Crystal; Symmetry; Theory; Plasma frequency [eV]
monoclinic Ga₄NiRhAu₂; Pm; ML-DFT-r2SCAN; 5.31
orthorhombic Lu₄Sb₃Se; Cmmm; ML-DFT-r2SCAN; 3.82